Neural-network predictions for materials that may not exist (not calculations):

When BaAgLaTe3 [Cmcm] is calculated with ML-r²SCAN+rVV10, the phonon contribution to the Helmholtz free energy (T = 600 K) is -253 meV/atom.
We ran ML-r²SCAN+U on Mg3B7O13H [F-43c] and found that its phonon contribution to the Helmholtz free energy (T = 600 K) is 70 meV/atom.
We ran ML-r²SCAN+U on CdMnSeO6 [P312] and found that its phonon contribution to the Helmholtz free energy (T = 600 K) is -19 meV/atom.
When ordered AgGa0.5Al0.5O2 [P-3m1] is calculated with ML-DFT-r2SCAN, the phonon contribution to the Helmholtz free energy (T = 600 K) is -49 meV/atom.
When ordered AlSi0.5Ge0.5S [P4/nmm] is calculated with ML-DFT-r2SCAN, the phonon contribution to the Helmholtz free energy (T = 600 K) is -92 meV/atom.
We ran ML-DFT-r2SCAN on Ba7Ga(BO3)6 [P4mm] and found that its phonon contribution to the Helmholtz free energy (T = 600 K) is -48 meV/atom.
When Al3CrNi2Sb2O13 [P4/nmm] is calculated with ML-DFT-r2SCAN, the phonon contribution to the Helmholtz free energy (T = 600 K) is -6 meV/atom.
When Pb2PdCoO6 [P2_1/c] is calculated with ML-DFT-r2SCAN, the phonon contribution to the Helmholtz free energy (T = 600 K) is -82 meV/atom.